Approximate values from a learned model.

BaMnSnS4 in Fdd2 by ML-r²SCAN+rVV10 => formation energy -1.28 eV per atom